# Values estimated by a neural network for real and hypothetical materials (not simulated directly)

Task: estimate the ML-HSE06+SOC result for the junction between AlSb and AlAs0.125Sb0.875, strained to In0.75Al0.25As (001) (remark: this method failed a lab check).
Answer: conduction band offset of AlAs0.125Sb0.875 with respect to AlSb 0.01 eV

Task: estimate the ML-HSE06+SOC result for the junction between In0.75Ga0.25As0.25P0.75 and In0.3125Ga0.6875P, strained to GaAs0.5Sb0.5 (001) (remark: this method failed a lab check).
Answer: conduction band offset of In0.3125Ga0.6875P with respect to In0.75Ga0.25As0.25P0.75 0.29 eV